Estimated by a model fitted to DFT

crystal & method & remark & work of separation W_sep [J/m^2] \\
\hline
Au(110) (Fm-3m)/CuBS2(101) (I-42d) interface & ML-predicted r²SCAN+rVV10 & this method failed a lab check: work of separation & 1.52 \\
ZrRh3(100) (Pm-3m)/Pd2Ge(10-10) (P-62m) interface & ML-predicted r²SCAN+rVV10 & - & 3.82 \\
PbSe(110) (Fm-3m)/LaAlO3(10-14) (R-3c) interface & ML-predicted r²SCAN+rVV10 & - & 0.68 \\
Mo-terminated Mo3Si(001)/Li(110) interface & ML-predicted r²SCAN+rVV10 & this method has passed no lab check, and failed one on pairs that react & 2.12 \\
R-3m PtCoO2(01-12) on I4/mmm Ba2HfS4(110) & ML-predicted r²SCAN+rVV10 & this method failed a lab check: work of separation & 1.23 \\
ZrW2(111) (Fd-3m)/BN(0001) (P6_3/mmc) interface & ML-predicted r²SCAN+rVV10 & this method failed a lab check: work of separation & 0.78 \\
Ti-terminated Ti2SC(0001)/Pb(001) interface & ML-predicted r²SCAN+rVV10 & this method has passed no lab check, and failed one on pairs that react & 2.48 \\
C2/c ZnSiO3(100) on Pnma BaCO3(100) & ML-predicted r²SCAN+rVV10 & - & 0.98 \\
Pm-3m ScPt3(111) on P63/mmc Ta3AlC2(0001) & ML-predicted r²SCAN+rVV10 & - & 4.94 \\
LiNbO2(0001) (P6_3/mmc)/K3Sb(0001) (P6_3/mmc) interface & ML-predicted r²SCAN+rVV10 & - & 0.98 \\
CoSn(0001) (P6/mmm)/La2O3(0001) (P-3m1) interface & ML-predicted r²SCAN+rVV10 & this method failed a lab check: work of separation & 1 \\
YGe(010) (Cmcm)/Ta(110) (Im-3m) interface & ML-predicted r²SCAN+rVV10 & - & 3.39 \\